Surrogate-model predictions

Formula; Symmetry; System; Method; Remark; Result
bixbyite diindium trioxide; -; Mn_In–Zr_In; ML-predicted HSE06; shallow levels aren't counted; (3+/2+) thermodynamic transition level above the valence band edge 0.2 eV
zinc blende gallium monoarsenide; F-43m, #216; B_Ga–Na_i; surrogate HSE06; -; association energy for (B_Ga–Na_i)^+ formed from B_Ga^0 + Na_i^+ (isolated defects minus complex) -0.09 eV
h-BN; P63/mmc; Cu on B's site next to a vacancy of B; ML-HSE06; shallow levels aren't counted; (−/2−) thermodynamic transition level above the valence band edge 3.07 eV
sapphire (aluminum(III) oxide); -; Cl_O–Cu_i; estimated HSE06; shallow levels aren't counted; (2+/0) thermodynamic transition level above the valence band edge 6.59 eV
zinc blende ZnS; F-43m, #216; Ta_i migration, q = +2; estimated r2SCAN; -; migration barrier 1.11 eV
β-trisilicon tetranitride; P63/m, #176; Nb_i migration, q = 0; estimated HSE06; -; migration barrier 0.85 eV
2H-tungsten(IV) selenide; -; Ti_W–F_i; surrogate HSE06; -; association energy for (Ti_W–F_i)^- formed from Ti_W^0 + F_i^- (isolated defects minus complex) 0.34 eV
beta-Ga2O3; C2/m; Ca on Ga's site next to interstitial Be; ML-HSE06; -; association energy for (Ca_Ga–Be_i)^2+ formed from Ca_Ga^0 + Be_i^2+ (isolated defects minus complex) 0.54 eV
zinc blende gallium(III) antimonide; F-43m, #216; F_Sb–Cr_i; estimated HSE06; shallow levels aren't counted; (0/−) thermodynamic transition level below the conduction band edge 0.11 eV
baddeleyite (zirconium(IV) oxide); -; As_O–Te_O; estimated HSE06; shallow levels aren't counted; (3+/+) thermodynamic transition level above the valence band edge 2.26 eV
4H-carborundum; -; Ga_C–Zn_Si; surrogate HSE06; shallow levels aren't counted; (2+/+) thermodynamic transition level above the valence band edge 0.04 eV
rutile GeO2; P42/mnm; As on O's site next to interstitial Co; ML-HSE06; -; association energy for (As_O–Co_i)^3+ formed from As_O^+ + Co_i^2+ (isolated defects minus complex) 0.18 eV
ZnSe; F-43m; C migration by the vacancy mechanism, zinc-blende, on Se's site, paired with a vacancy of Se, charge 0; ML-estimated HSE06; -; migration barrier 1.98 eV
zinc-blende GaP; F-43m; interstitial H next to interstitial Li; ML-HSE06; shallow levels aren't counted; (2+/0) thermodynamic transition level above the valence band edge 0.7 eV
hcp elemental ruthenium; P63/mmc, #194; vacancy-assisted diffusion of substitutional K on Ru sites; estimated r2SCAN; -; migration barrier 2.55 eV
baddeleyite-type hafnium(IV) oxide; -; Be_i–Na_i; ML-estimated HSE06; -; association energy for (Be_i–Na_i)^3+ formed from Be_i^2+ + Na_i^+ (isolated defects minus complex) -0.26 eV